Estimated by a model fitted to DFT

Fm-3m YPo(100)/Pa-3 MgSe2(110) interface; ML-estimated r2SCAN+rVV10 (remark: this method failed a lab check: work of separation); ideal work of separation: 2.04 J m⁻²
C2/m BiSe2(100)/Pnnm OsP2(101) interface; ML-estimated r2SCAN+rVV10; ideal work of separation: 1.54 J m⁻²
Cmcm Zr3AlN(001) on Fm-3m SrCl2(111); ML-estimated r2SCAN+rVV10 (remark: this method failed a lab check: work of separation); ideal work of separation: 0.54 J m⁻²
Fm-3m Ni(111)/Pm-3m ScPt3(100) interface; ML-estimated r2SCAN+rVV10; ideal work of separation: 4.04 J m⁻²
6H SiC(0001)B/Fm-3m HfO2(111) interface; ML-estimated r2SCAN+rVV10; ideal work of separation: 1.53 J m⁻²
rutile-type SnO2(101) with an Ag(111) overlayer; ML-estimated r2SCAN+rVV10 (remark: this method failed a lab check: a work of adhesion's change between two substrates); ideal work of separation: 1.29 J m⁻²
Pm-3m KMnF3(111) on Pn-3m Cu2O(111); ML-estimated r2SCAN+rVV10; ideal work of separation: 1.13 J m⁻²
F-43m GaAs(111)A/P-42_1m BaS3(100) interface; ML-estimated r2SCAN+rVV10; ideal work of separation: 0.99 J m⁻²
Pmc2_1 AlInN2(100) [wurtzite (11-20)]/P6_3/mmc CuScO2(11-22) interface; ML-estimated r2SCAN+rVV10; ideal work of separation: 2.79 J m⁻²
Pmmn CuTe(001)/Pnma Ni3B(010) interface; ML-estimated r2SCAN+rVV10; ideal work of separation: 1.84 J m⁻²
F-43m InP(110)/Pnma CaSnO3(010) interface; ML-estimated r2SCAN+rVV10; ideal work of separation: 0.99 J m⁻²
Fm-3m BaSe(100)/Pm-3m BaSnO3(100) interface; ML-estimated r2SCAN+rVV10; ideal work of separation: 0.87 J m⁻²
R-3m SrSn2As2(0001)/P2_1/m HfSe3(001) interface; ML-estimated r2SCAN+rVV10 (remark: this method failed a lab check: work of separation); ideal work of separation: 0.38 J m⁻²
P6_3/mmc AlTi4N3(0001)/P4_2/nmc ZrO2(001) interface; ML-estimated r2SCAN+rVV10 (remark: this method failed a lab check: work of separation); ideal work of separation: 3.02 J m⁻²
I4/mcm Hf2Si(001)/P4_12_12 SiO2(100) interface; ML-estimated r2SCAN+rVV10 (remark: this method failed a lab check: work of separation); ideal work of separation: 3.09 J m⁻²
P6/mmm TiB2(0001)/P-4m2 Si3Ge(210) [diamond structure (310)] interface; ML-estimated r2SCAN+rVV10 (remark: this method failed a lab check: work of separation); ideal work of separation: 3.95 J m⁻²
Pnma TiB(210)/Pnma PdGe(101) interface; ML-estimated r2SCAN+rVV10; ideal work of separation: 3.05 J m⁻²
Pa-3 PdSb2(100) on P6/mmm LaZn5(0001); ML-estimated r2SCAN+rVV10; ideal work of separation: 1.77 J m⁻²
I-43m Pd16S7(110)/Fm-3m Pb(110) interface; ML-estimated r2SCAN+rVV10; ideal work of separation: 2.21 J m⁻²
I4/mcm Ta2Ni(211)/P6_3/mmc Pt2Si3(0001) interface; ML-estimated r2SCAN+rVV10; ideal work of separation: 4.55 J m⁻²
Im-3m V(110) on Pm-3m HoTl(100); ML-estimated r2SCAN+rVV10; ideal work of separation: 3.26 J m⁻²
P4/mmm FePd(001)/Fm-3m NbN(100) interface; ML-estimated r2SCAN+rVV10; ideal work of separation: 3.86 J m⁻²
Fm-3m La(110)/Pnma ZrGe(010) interface; ML-estimated r2SCAN+rVV10; ideal work of separation: 2.45 J m⁻²
P6_3mc InN(10-10)/F-43m ZnS(110) interface; ML-estimated r2SCAN+rVV10; ideal work of separation: 0.92 J m⁻²